Estimates, from a fitted model

Columns: ML-estimated thermal conductivity κ [W/(m K)]; ML-estimated Youngs modulus [GPa]; ML-estimated bulk modulus [GPa]
SrPdS3 | 1.93 53 49.1
ZrAg1.43Al0.57 | 15.2 125 113
Ca0.06Mg0.94O | 14.9 283 158
Ca2CoO4 | 2.83 138 133
CsBeNbO4 | 1.97 69 45.7
Ta2Pb4O9 | 1.39 62 48.5
cubic Zr1.12Ir0.735Cu0.245Sb0.9 (F-43m) | 6.0 167 147
LiY0.69Lu0.31F4 | 4.32 93 84
TiRhSe5 | 1.74 69 50
cubic Mg2Ge0.5Si0.5 (Fm-3m) | 4.00 107 54
Sr2TiMn2Ru2O10 | 2.10 146 135
Ag3As0.53Sb0.47S3 | 0.252 20.4 29.8
Cd2Se | 0.99 43.0 48.2
Zr0.83Ti0.17CoSb | 11.4 199 133
Ti10CrSb5 | 2.90 142 116
SbPSSe2 | 0.95 30.6 25.2